# ML estimates for materials that may not exist (not simulated directly)

Formula, Space group, Method, Result
CuFeY₂S, "P4/mmm, No. 123", ML-r²SCAN, Poisson's ratio (μ) 0.290
Bi₂Zr₄NSb, "P3̄m1, No. 164", ML-r²SCAN, imaginary dielectric function ε2 (interband only) at 0.5 eV 50
Sn₄ZnPd₃Y₂, "P4̄m2, No. 115", ML-r²SCAN, imaginary dielectric function ε2 (interband only) at 1 eV 20.3
RhNi₂Ba, "Pmmn, No. 59", ML-r²SCAN, density of states at the Fermi level 0.75 per eV per atom